SmWN3 (P21/m) was studied in ML-DFT (r2SCAN), where its longitudinal sound speed equals 4.89 km/s.
Within ML-DFT (r2SCAN), Y2Pt3InGe4 (P-4m2) is found to have a universal anisotropy index of 0.44.
Within ML-DFT (r2SCAN), Os5RuSb (P-1) is found to have a states at Fermi level of 0.62 per eV per atom.
Within ML-r2SCAN+U, CoGaO6W (P-1) is found to have an estimated least direct gap of 1.92 eV.
Ba8Cu2Rh (C2/m) was studied in ML-DFT (r2SCAN), where its reflectance (dip in reflectance) equals 41.1 %.
yttrium(III) telluride (Y2Te3) (R-3) was studied in ML-r2SCAN+rVV10 shifted to the HSE06 gap, where its refractive index at 589 nm (across c) equals 3.49.
Within ML-DFT (r2SCAN), Ga5W3 (Cmmm) is found to have a universal anisotropy index of 0.59.
Sr5Gd2Hg2O12 (C2) was studied in ML-r2SCAN+U and HSE06, where its largest clamped film e31f equals 0.151 C/m².
Within ML-r2SCAN+rVV10, NdRbTe2 (R3) is found to have a vibrational free energy (50 K) of 14.4 meV/atom.
Within ML-DFT (r2SCAN), GdIn2Ni9 (P4/mbm) is found to have an interband ε2 (3 eV) of 10.3.
AgBa2Ni (P21/m) was studied in ML-DFT (r2SCAN), where its resistivity times mean free path along worst axis equals 36.8 ×10⁻¹⁶ Ω m².
Within ML-DFT (r2SCAN), BaGe5O17Y4 (P21/m) is found to have a reflectance below the gap of 0.083.